As a reference point, Ge0.8Sn0.2O2 has an ML-estimated fundamental band gap of 4.27 electron-volts.